Learned estimates of DFT results for known or invented materials (not calculations)

formula	space group	functional	stiffness matrix element C44 [GPa]
Br6CeCu	No. 12	ML-r2SCAN+rVV10	7.9
AlFe2Mo4Ra2Se13Zn	No. 8	ML-r2SCAN+rVV10	23.2
AgBe7Cu18La2Mg6Y4	No. 160	ML-r2SCAN	34.0
La6RhAu2	P21/c	ML-r2SCAN	13.9
CaIrMgO6Ru	No. 2	ML-r2SCAN	77.1
Br4RbSc	No. 7	ML-r2SCAN	5.0
Al7La3Ni2	No. 166	ML-r2SCAN	56.5
Ta2Be3PRu4	P-3m1	ML-r2SCAN	112.6
Cr15Ir5Nb4Se12	No. 40	ML-r2SCAN	38.6
C12H16Br2N2Na2O7Cr2	No. 5	ML-r2SCAN+rVV10	6.7
O12P3SbSrTi	No. 161	ML-r2SCAN	34.9
Pb3PtTa2	No. 166	ML-r2SCAN	17.5
FeMg3	No. 71	ML-r2SCAN	40.4
TiFe40Zn7	Cm	ML-r2SCAN	66.8
Ni2Mn3	P-3m1	ML-r2SCAN	60.9
Ca2O14Sc9Zr	No. 194	ML-r2SCAN	89.1
Al4PtRhSc2	No. 38	ML-r2SCAN	45.2
LaYNi4Ge2	P-6m2	ML-r2SCAN	28.2
BaHf3O10Sr3	No. 139	ML-r2SCAN	76.0
BaNiS2	No. 129	ML-r2SCAN	20.0
MnZr3	No. 71	ML-r2SCAN	44.9
Fe3InP2Sn	No. 40	ML-r2SCAN	43.6
BaIn2Mg3	No. 12	ML-r2SCAN	25.3
Au3Cu3Sn8Zn2	No. 216	ML-r2SCAN	24.5